Approximate values: calculated results with some random noise added.

We report the approximate r2SCAN free energy of grain boundary segregation for Zr-doped Ir at 750 K as about -0.64 eV.
Within approximate r2SCAN+rVV10 with HSE06 band edges, the conduction-band edge of Ge3N4 above that of LaOF for P31c Ge3N4(10-10) on P4/nmm LaOF(100) comes to -1.9 eV.
In the case of vacancy-assisted diffusion of substitutional Ti on Y sites in rhombohedral yttrium oxide fluoride (No. 166, q = -2) (remark: In r2SCAN the search met a form with two or more host atoms on other elements' sites, 2.3 eV under the path's top; The lowest form's or the saddle's largest moves, in the smaller cell and then in HSE06, add up to over 0.8 Å, so HSE06's value is less sure), the ΔEm for migration in the (0 0 1) plane from approximate HSE06 is 3.54 eV.
Modelling N_O in quartz (silicon(IV) oxide) (No. 154) with approximate HSE06, one finds that the (+/0) CTL below the CBM is 6.46 eV.
For the interface of ZnCdSe (Zn fraction 0.25) with HgMgSe (Hg fraction 0.25), coherently strained to (001)-oriented Zn0.25Cd0.75Se, we find the approximate HSE06+SOC conduction-band edge of Hg0.25Mg0.75Se above that of Zn0.25Cd0.75Se to be 0.3 eV.
At the approximate r2SCAN (VASP, relaxed) level, the change in electron Schottky barrier height for Se for Si in plane 2 (site 1, with 1 Ti and 4 Si as neighbours) at a contact of amorphous Ti0.50Si0.50 on Si, sample 2 is about 0.44 eV.
Here the valence-band edge of PbSe above that of Bi2O2Te for a cubic PbSe(110)/tetragonal Bi2O2Te(103) junction is given by approximate r2SCAN+rVV10 with HSE06 band edges as about 0.8 eV.
Modelling substitutional Zn on the Ga site at the InAs/GaSb(001) interface (1.33 × 10¹⁴ atoms per square centimeter) with approximate HSE06, one finds that the energy on the Ga site in the fourth atomic layer of GaSb relative to the main interface site is about 0.02 eV.
Property: binding energy for neutral defects (positive if bound); system: Mg_C-Ge_C in cubic carbon (C) (No. 227); approximate HSE06 value: 2.72 eV.
The approximate r2SCAN number for the interfacial segregation energy (Si bulk reference) of Mg in place of Ge or Si at the interface of Si0.75Ge0.25 on Si(001) (0.84×10¹⁴ per cm²) (remark: the alloy is an ordered stand-in) is about -0.26 eV.
The approximate r2SCAN+rVV10 with HSE06 band edges prediction for the Schottky barrier Φp of the cubic Laves phase ScNi2(111)/rhombohedral NaNO3(0001) interface (remark: this method failed a lab check: a barrier's change between two metals on one substrate) is about 4.29 eV.
The change in electron Schottky barrier height obtained with approximate r2SCAN (Ansatz, unrelaxed) for the phosphorus impurity occupying silicon site 2 in plane 4, surrounded by 4 Si, at an amorphous Co0.50Si0.50 contact on silicon (sample 1) is about -0.58 eV.
Q: What is the approximate r2SCAN+rVV10 with HSE06 band edges conduction-band edge of WTeS above that of MoSSe for WTeS on MoSSe? A: -0.9 eV.
